Output of a DFT surrogate.

When the (110) surface plane of dysprosium nickel oxide DyNi2O4 (I4_1/a) is calculated with ML-r²SCAN, the work function is 4.59 eV.

When phosphorene monolayer in contact with tin(100) is calculated with ML-r2SCAN+rVV10 with HSE06 band edges (remark: this method failed a lab check), the electron barrier is 0.45 eV.

When sodium tantalate (120) covered by sodium(110) is calculated with ML-r2SCAN+rVV10 (remark: this method failed a lab check), the work of separation is 0.69 J/m².

We ran ML-r2SCAN+U and HSE06 on Mn-cordierite (Mn2Al4Si5O18) and found that its electronic permittivity is 2.38.